Values estimated by a neural network for known or invented materials:

Li$_2$Zr$_3$Cu$_2$AuIn$_3$ [I$\bar{4}$m2, #119] by ML-HSEsol → static dielectric constant 26.0
Sb$_6$As$_2$Se$_3$S$_9$ [C222$_1$, #20] by ML-r2SCAN and r2SCAN+rVV10 → static dielectric constant 29.5
Ba2TaN3 [C2/c] by ML-DFT (r2SCAN) → static dielectric constant 17.4
TiV(PO4)2 [R3] by ML-r2SCAN+U → static dielectric constant 10.5